# Surrogate-model predictions for materials that may not exist (not simulated directly)

Ba(110) in contact with TiSi(001) (FeB type) by ML-r2SCAN+rVV10 (remark: this method failed a lab check) => separation work 1.54 J/m²
magnesium rhodium oxide (Mg2RhO4) [No. 142] by ML-DFT-r2SCAN => plasma frequency 1.22 eV
zinc gallium titanium oxide (ZnGa2TiO6) [No. 44] by ML-DFT-r2SCAN => heat of formation -2.35 eV atom⁻¹
a-Si21.1Y9.1Ti6.2O54.8N8.9 by an ML model of a learned potential => density ρ 3.38 g/cm3
PtZn/Si(001) metal-semiconductor junction, with P segregation by ML-DFT-r2SCAN => interfacial energy 0.27 J/m²
CaTiO3/SrGeO3 interface, strained to SrTiO3 (001) by an ML model of a dielectric-dependent hybrid + spin-orbit coupling (remark: this method failed a lab check) => band offset VBM(first layer) − VBM(second layer) -0.01 eV
erbium yttrium copper oxide (ErY2CuO6) [No. 2], (001) face by ML-DFT-r2SCAN (remark: 4f levels left out) => E_vac − E_VBM 5.96 eV
rubidium cadmium thorium fluoride (RbCdThF7) [No. 63], (100) face, from the bulk band edges by ML-DFT-HSE06 => E_vac − E_VBM 9.15 eV
a-Te0.82Si0.11B0.07O1.97 by ML-r2SCAN+rVV10 (remark: a learned potential made the glass) => density ρ 5.17 g/cm3
Li3Mg intermetallic [No. 10] by ML-DFT-r2SCAN => heat of formation -0.01 eV atom⁻¹
Br3Cl9Rb4Sn2 [No. 2] by ML-DFT-r2SCAN => bulk modulus B_0 11.8 GPa
yttrium zinc arsenide (YZn3As3) [No. 194] by ML-DFT-r2SCAN => bulk modulus B_0 73 GPa